1. Si0.8Lu0.2O1.9/ML MoSe2 heterojunction: ML-r²SCAN with hybrid band edges (remark: a learned potential made the glass; this method failed a lab check) barrier height for electrons going from MoSe2 to Si0.8Lu0.2O1.9 2.3 eV